Crystal; Space group; Method; Result
monoclinic MnAlO(PO₄); P2₁/c; ML-r²SCAN+U; estimated minimum direct band gap 3.88 eV
rhombohedral Cs₂Tl₃AgCl₆; R3; ML-HSE06; estimated direct gap Eg,dir with spin-orbit coupling included 3.92 eV